Machine-learning estimates for real and hypothetical materials (not simulated directly)

[ML-r2SCAN, quasi-harmonic to first order] KSbSeS (P2_1/m, no. 11): mean linear thermal expansion at 300 K by r2SCAN = 26.9 10⁻⁶/K
[ML-r2SCAN meta-GGA] Y9Ti6Si20Pd12Rh8 (P3m1, no. 156): shear modulus = 72 GPa
[ML-r2SCAN meta-GGA] InMg2Li5P4 (I-42m, no. 121): electronic permittivity = 6.96
[ML-r2SCAN+rVV10] C2H8AgClN2O4 (P21/c): estimated band gap = 3.88 eV
[ML-r2SCAN meta-GGA] (110) PtIrTi2 surface (P4/mmm, no. 123): work function = 4.22 eV
[ML-r2SCAN meta-GGA] Sn2CoTa6 (P-62m, no. 189): bulk modulus = 190 GPa
[ML-r2SCAN meta-GGA] TaInBa4O8 (Cmmm, no. 65): bulk modulus = 111 GPa
[ML-r2SCAN+rVV10] HfCe3SrBa2RaAs8 (C2/m, no. 12): shear modulus = 34.5 GPa
[ML-r2SCANh] Sc5Y10TlK14S30 (C2/m, no. 12) (remark: without LO-TO splitting): highest zone-center phonon frequency = 335 cm-1
[ML-r2SCAN+rVV10] La5Ag2N2 (Ima2), (231) surface: work function = 2.70 eV
[ML-r2SCAN+rVV10] InAgRb2P2 (Ibam, no. 72): hole mass = 0.60 m_e
[ML-G0W0 with spin-orbit coupling] Rh5TlS8 (C2/m, no. 12): estimated band gap = 0.91 eV
[ML-r2SCAN+rVV10] non-crystalline gallium-silver-silicon-sulfur (10 at.% Ga, 9 at.% Ag, 27 at.% Si and 54 at.% S) (remark: a learned potential made the glass): density = 3.00 g/cm³
[ML-r2SCAN+rVV10] Y2I3BrCl2 (P2/m, no. 10): hole mass = 1.34 m_e
[ML-HSE06 hybrid DFT] (01-15) V2Ni2SrO8 surface (R-3, no. 148), from the bulk band edges: ionization energy = 8.18 eV
[ML-r2SCAN meta-GGA] GaNiHf (Pnma, no. 62) (remark: without LO-TO splitting): highest zone-center phonon frequency = 263 cm-1
[ML-r2SCAN+rVV10] nickel(001) on top of calcium fluoride (111) (remark: this method failed a lab check): work of separation = 0.60 J/m²
[ML-HSE06 hybrid DFT] Nb3Zr8Ca2KO25 (Pmna, no. 53): electronic permittivity = 4.60
[ML-r2SCAN+rVV10] (331) beryllium sulfide surface (F-43m, no. 216): ionization energy = 6.64 eV
[ML-DD-RSH-CAM] AlCdAsSe (Pmn2_1, no. 31), cadmium-site gallium (GaCd) (remark: further charges may be stable): transition level above valence band (+1/0) = 2.29 eV
[ML-r2SCAN+rVV10 with HSE06 band edges] iridium(111)/CaAgP(10-10) contact (remark: this method failed a lab check): electron barrier = 0.00 eV
[ML-r2SCAN with hybrid band edges] single-layer molybdenum disulfide–Hf0.9Lu0.1O1.95 interface (remark: a learned potential made the glass; this method failed a lab check): electron barrier = 2.46 eV
[ML-r2SCAN meta-GGA] film of iron tetraboride on indium phosphide (110): interface energy = 1.75 J/m²
[an ML model of a dielectric-dependent hybrid + SOC] PbHf0.75Ge0.25O3/KTa0.75Nb0.25O3 heterostructure grown on PbHfO3(001) (remark: this method failed a lab check): hole barrier from the first layer into the second = 0.61 eV